Estimates, from a fitted model

# ML-estimated atomic volume Ω [Å³]; ML-estimated room-temperature thermal conductivity [W/mK]; ML-estimated formation enthalpy [eV/atom]; ML-estimated Debye θ [kelvin]; ML-estimated melting point T_m [K]
Co2H11Mg5SI2N = 14.6 1.99 -0.52 289 897
Ba5Ge4Li2O14 = 15.5 1.75 -2.63 343 1648
CdCu2Pt2 = 14.4 112 -0.22 269 1356
Ba17Bi16Cu8Pt4O57 = 16.2 1.23 -1.81 263 1374
AsHgLa = 26 1.32 -0.97 210 1481
AsBeCaClO4 = 13.9 2.67 -2.46 434 1411
Cu2HfS5Sr2 = 21 1.00 -1.63 281 1507
SnH6C3SI3O = 19.4 1.14 -0.27 142 470
K2SbF7 = 15.7 1.49 -2.80 234 755
Gd5Cd3 = 28 8.5 -0.31 175 1248
NaCo(SiO3)2 = 10.4 5.4 -2.58 651 1573
ClGdMoO4 = 17.4 2.66 -2.65 290 1562
Ir2O4Pd = 11.5 10.9 -0.72 304 1555
monoclinic HoKO3Pd [C2/m] = 14.7 3.32 -2.29 370 1731
Sr0.08Y1.92Te3 = 33 1.28 -1.63 210 1755
AgAs3O9Zn = 13.2 2.29 -1.36 357 1065
Ge2O7S3Y4 = 15.1 2.71 -2.87 423 1801
C4CdCuN4S4 = 19.4 1.80 0.18 196 565
As3Ca2Zn2 = 22 2.25 -0.87 316 1560
Na2Ga3CuTe6 [C2/c] = 29 0.91 -0.60 176 892
CuS3Sn = 21 1.63 -0.45 247 984
Mn2Os3C9O9 = 16.6 4.64 -0.77 262 1051
AlSe8V4 = 19.7 2.02 -0.92 295 1442
Ba0.8La0.06FeO2.94 = 12.7 3.69 -2.24 423 1543